The (0001) surface of NaPt3AuB (space group P6/mmm) was studied in ML-r2SCAN, where its work function equals 4.13 eV. a-Si–As–Te (7 at.% Si, 18 at.% As and 75 at.% Te) was studied in an ML model of a learned potential, where its density equals 5.36 g/cm³.